AgYBaTe₂S in Cmcm, orthorhombic
functional: ML-r²SCAN+rVV10
energy separation between the two highest valence bands: 0.03 eV

Na4Zr2Si3O12 in R-3c
functional: ML-r²SCAN
F_vib(200 K): 62 meV/atom

Cu₂AgIO₆ in R3, rhombohedral
functional: ML-r²SCAN shifted to the HSE06 gap
threshold energy for direct absorption of 10 per micrometer: 2.1 eV

Bi₄In₇ScS₆O₁₄ in Amm2, orthorhombic
functional: ML-r²SCAN
average longitudinal optical (LO) phonon energy: 39 meV